Machine-learning estimates, not calculations

[surrogate HSE06] theta-Al₂O₃ (C2/m), Lu_Al-Ga_Al associate: binding energy (positive if they attract) (Ga_Al(0) + Lu_Al(+1) → Ga_Al–Lu_Al(+1)) = 0.01 eV
[estimated HSE06] β-Ga₂O₃ (C2/m), Gaᵢ-Gaᵢ associate: binding energy (positive if they attract) (Ga_i(+1) + Ga_i(+1) + 2 e⁻ → Ga_i–Ga_i(0)) = 0.69 eV
[estimated HSE06] HfSiO₄ (I4₁/amd), P_Hf-La_Hf associate: binding energy (positive if they attract) (La_Hf(-1) + P_Hf(-3) → La_Hf–P_Hf(-4)) = -0.56 eV
[ML-HSE06] α-Ge, Te_Ge-Ga_Ge associate: binding energy (positive if they attract) (between neutral defects) = 1.58 eV
[estimated HSE06] monoclinic HfO2 (P21/c), Te on O's site next to Zr on Hf's site: binding energy (positive if they attract) (Te_O(+4) + Zr_Hf(0) → Te_O–Zr_Hf(+4)) = 0.18 eV
[surrogate HSE06] ZrSiO₄ (I4₁/amd), Ti_Zr-Se_O associate: binding energy (positive if they attract) (Fermi level at mid-gap) = 0.51 eV
[ML-estimated HSE06] diamond cubic Si (Fd-3m), interstitial Ni next to interstitial Si: binding energy (positive if they attract) (Ni_i(0) + Si_i(0) → Ni_i–Si_i(0)) = 0.79 eV
[ML-estimated HSE06] zinc-blende GaAs (F-43m), Be on Ga's site next to Ta on Ga's site: binding energy (positive if they attract) (Be_Ga(-1) + Ta_Ga(0) → Be_Ga–Ta_Ga(-1)) = 0.07 eV
[surrogate HSE06] 4H-SiC (P6₃mc), Sn_Si-As_Si associate: binding energy (positive if they attract) (between neutral defects) = -0.03 eV
[ML-predicted HSE06] 2H-WSe₂, Sc_W-As_Se associate: binding energy (positive if they attract) (As_Se(0) + Sc_W(-1) → As_Se–Sc_W(-1)) = 0.14 eV
[ML-HSE06] zinc-blende SiGe (F-43m), Bi on Ge's site next to interstitial Be, an ordered alloy: binding energy (positive if they attract) (between neutral defects) = 0.31 eV
[ML-estimated HSE06] 2H-AlN, Lu_Al-K_Al associate: binding energy (positive if they attract) (Fermi level at the conduction band's bottom) = 0.09 eV
[estimated HSE06] bixbyite In2O3 (Ia-3), interstitial K next to interstitial K: binding energy (positive if they attract) (between neutral defects) = -0.24 eV
[estimated HSE06] m-ZrO₂, v_O-Sn_Zr associate: binding energy (positive if they attract) (Sn_Zr(-2) + v_O(0) → Sn_Zr–v_O(-2)) = 1.15 eV
[ML-estimated HSE06] wurtzite ZnO, Niᵢ-Cd_Zn associate: binding energy (positive if they attract) (between neutral defects) = 0.21 eV
[estimated HSE06] wurtzite GaN (P63mc), Cu on Ga's site next to a vacancy of N: binding energy (positive if they attract) (Cu_Ga(-2) + v_N(+1) → Cu_Ga–v_N(-1)) = 2.01 eV
[surrogate HSE06] cubic BAs (F4̄3m), v_B-Re_B associate: binding energy (positive if they attract) (Re_B(+1) + v_B(0) → Re_B–v_B(+1)) = 1.45 eV
[ML-HSE06] HfZrO₄ (Pc), Nᵢ-Y_Zr associate, ordered alloy structure: binding energy (positive if they attract) (between neutral defects) = 2.33 eV
[ML-predicted HSE06] C (Fd-3m), Cl on C's site next to Zn on C's site: binding energy (positive if they attract) (between neutral defects) = 7.07 eV
[ML-HSE06] alpha-quartz GeO2 (P3121), F on O's site next to Mg on Ge's site: binding energy (positive if they attract) (F_O(+1) + Mg_Ge(0) → F_O–Mg_Ge(+1)) = 1.55 eV
[ML-predicted HSE06] quartz (SiO₂) (P3₂21), Se_O-S_O associate: binding energy (positive if they attract) (between neutral defects) = 0.14 eV
[surrogate HSE06] rutile SnO₂ (P4₂/mnm), Zn_Sn-W_Sn associate: binding energy (positive if they attract) (Fermi level at the valence band's top) = 0.14 eV